Read every value below as a machine-learned estimate of what the stated method would give, not as a calculation or measurement. Some random noise has been added.

Entry for the Fe_Zr substitutional defect directly beside interstitial O in zircon, ZrSiO4: ML-predicted HSE06 pair binding energy (neutral charge states, negative if unbound) = 1.5 eV.
Turning to a complex of a single P atom replacing N and an interstitial Zr atom at nearest-neighbour separation in wurtzite GaN, the ML-predicted HSE06 association energy (energy released on pairing, with all species neutral) amounts to 0.66 eV.
The short answer is that the ML-predicted r2SCAN work of separation (relaxed separated slabs minus the joined interface, per unit area, with the impurity on its preferred side) for Pd(111) on ZrO2(101) (tetragonal zirconia structure) with C at an areal density of 4.4 nm^-2 trapped beneath the film (remark: not checked against measurements) is 0.8 J/m².
For the pair binding energy for the first-neighbour pair formed by an extra Al atom between lattice sites and In substituting for Si in Si (Fd-3m) (remark: all defects neutral), the ML-predicted HSE06 value is 1.5 eV.
Question: For interstitial H located at the Si(111)/Hf5Ge3 boundary (remark: an idealized interface), what is the segregation energy (best interface site versus semiconductor bulk, negative values favour pile-up) in ML-predicted r2SCAN? Answer: -1.1 eV.
For a system consisting of one Bi atom in place of a host Si atom at the interface of SiGe(001) with an overlayer of amorphous Hf0.9Si0.1O1.45N0.36 (remark: an idealized interface; a learned potential made the glass), the ML-predicted r2SCAN best-site segregation energy (interface minus semiconductor interior) is about -0.3 eV.
Using ML-predicted HSE06, we find that the interstitial trapping energy (energy before capture minus energy after, neutral charge states throughout) for Zn at an interstitial site held at a vacant site bordered by two As in substitutional positions in Si is about 5.0 eV.
Going by ML-predicted HSE06, the binding energy (separated minus paired, all defects neutral) for the nearest-neighbour configuration of the Ru interstitial and an extra Zn atom between lattice sites in SiGe should be about 0.7 eV.
The relaxed work of separation obtained with ML-predicted r2SCAN for In(101) deposited over 6.0e14 atoms/cm² of B on Mo2N(100) (anti-anatase structure) (remark: not checked against measurements) is 1.4 J/m2.
Method: ML-predicted r2SCAN; property: segregation energy per atom (most stable interface position minus a position inside the semiconductor); structure: an extra Ni atom between lattice sites in the interfacial region of Pd2As (relaxed from COD 9012381)/Si(001) (remark: an idealized interface); value: -0.9 eV.
The ML-predicted HSE06 result for the binding energy (energy released when two neutral defects form a neutral pair) of a single F interstitial adjacent to the Hf interstitial in Si2N2O (Cmc21) is 5.79 eV.
Density functional theory with ML-predicted r2SCAN puts the work of adhesion (energy per area to part the interface into relaxed surfaces, leaving the impurity where the energy is lower) for the Sn(100)-on-GaN(10-10) (wurtzite structure) interface carrying N at an areal density of 7.8 nm^-2 (remark: not checked against measurements) at 1.5 J/m².
What does ML-predicted r2SCAN+rVV10 give for the impurity-modified work of separation of an overlayer of Pd(001) on RuO2(101) (rutile structure) with C at an areal density of 2.7 nm^-2 at the buried interface (remark: this method has passed no lab check, and failed one on pairs that react)? 1.7 J/m2.
[ML-predicted r2SCAN] The interfacial work of separation (both surfaces relaxed, impurity retained by the one that binds it more strongly) for the Sr(111)/N-ended ε-Fe2N-type Ta2N(-12-11) junction incorporating N impurities at 1.1e15 cm⁻² (remark: not checked against measurements) is 2.15 J/m².
ML-predicted HSE06 | the Cu-on-Al substitution immediately neighbouring Te occupying one As site in zinc-blende AlAs | pair dissociation energy (energy needed to split the neutral pair into isolated neutral defects) | 2.1 eV
